Surrogate-model predictions

ML-HSE run on theta-Al2O3, As_O-Si_Al (remark: shallow levels aren't counted) finished: (+2/+1) CTL above the VBM = 1.66 eV
surrogate HSE run on HfO2 (Pca21), Al on Hf's site next to interstitial Mn (remark: shallow levels aren't counted) finished: (+3/+2) CTL above the VBM = 1.92 eV
surrogate HSE run on wurtzite GaN (P63mc), Cl on N's site next to Nb on Ga's site (remark: shallow levels aren't counted) finished: (+2/0) CTL above the VBM = 3 eV
surrogate HSE run on ordered Hf0.5Zr0.5O2 (Pc, monoclinic), Si_O-Sr_Hf, long-range-ordered alloy finished: E_b for (Si_O-Sr_Hf)[+2] formed from Si_O[+4] + Sr_Hf[-2] (positive = bound) = 2.08 eV